Surrogate-model predictions

| Formula | Functional | Remark | Work of separation [J/m²] |
|---|---|---|---|
| monoclinic InTaO4 (110) covered by orthorhombic HfSi (110) | estimated r2SCAN+rVV10 | this method failed a lab check: work of separation | 2.31 |
| Pm-3m AuZn(100) on Fm-3m Li3Sb(100) | estimated r2SCAN+rVV10 | this method failed a lab check: work of separation | 1.65 |
| Fe (110) on top of Mg-terminated KMgF3 (001) | estimated r2SCAN+rVV10 | this method failed a lab check: a work of adhesion's change between two substrates | 0.59 |
| tetragonal Cu2CdSnTe4 (001) covered by rhombohedral Y2C (0001) | estimated r2SCAN+rVV10 | this method failed a lab check: work of separation | 2.11 |
| hexagonal Os (10-11) covered by tetragonal Zr3Te (110) | estimated r2SCAN+rVV10 | - | 5.44 |
| cubic Si (110) covered by cubic TiW (110) [bcc (110)] | estimated r2SCAN+rVV10 | this method failed a lab check: work of separation | 3.75 |
| tetragonal PtS (110) covered by cubic PrB6 (111) | estimated r2SCAN+rVV10 | this method failed a lab check: work of separation | 1.75 |
| tetragonal BaCu2O2 (100) covered by rhombohedral Bi3Se4 (0001) | estimated r2SCAN+rVV10 | this method failed a lab check: work of separation | 0.58 |
| Mo (110) on top of ZrC (001) | estimated r2SCAN+rVV10 | this method has passed no lab check, and failed one on pairs that react | 3.53 |
| R-3m RbNdS2(10-14) on P-3m1 MgBr2(0001) | estimated r2SCAN+rVV10 | - | 0.22 |
| orthorhombic NbB (010) covered by hexagonal Pm (0001) | estimated r2SCAN+rVV10 | - | 3.32 |
| cubic AlP (100) covered by monoclinic Pd7Se2 (001) | estimated r2SCAN+rVV10 | this method failed a lab check: work of separation | 3.12 |
| orthorhombic CaH2 (001) covered by rhombohedral KSmS2 (10-14) | estimated r2SCAN+rVV10 | - | 0.55 |
| orthorhombic ScSi (001) covered by orthorhombic HfSi (210) | estimated r2SCAN+rVV10 | - | 2.09 |
| cubic RuSi (110) covered by orthorhombic ScSi (010) | estimated r2SCAN+rVV10 | this method failed a lab check: work of separation | 3.03 |
| Na (110) on top of PdCoO2 (01−12) | estimated r2SCAN+rVV10 | this method has passed no lab check, and failed one on pairs that react | 1.45 |
| P-421c Pd4S(110) on I-42m Cu2WS4(001) | estimated r2SCAN+rVV10 | this method failed a lab check: work of separation | 1.41 |
| I-42d AgGaS2(101) on Pm-3m BaSnO3(100) | estimated r2SCAN+rVV10 | - | 1.13 |
| Zr(0001) on TiC(001) (rock salt structure) | estimated r2SCAN+rVV10 | this method has passed no lab check, and failed one on pairs that react | 3.63 |
| P4/mmm MnIr(110) on Imm2 Cu2SnTe3(101) | estimated r2SCAN+rVV10 | - | 2.33 |
| hexagonal Zr (10-10) covered by hexagonal Ho (0001) | estimated r2SCAN+rVV10 | - | 2.91 |
| Sr (001) on top of Ta-terminated tungsten carbide-type TaN (0001) | estimated r2SCAN+rVV10 | this method has passed no lab check, and failed one on pairs that react | 2.14 |
| tetragonal CrO2 (101) covered by orthorhombic Cr3C (001) | estimated r2SCAN+rVV10 | - | 4.14 |
| tetragonal ZrO2 (100) covered by orthorhombic LaYO3 (001) | estimated r2SCAN+rVV10 | - | 1.82 |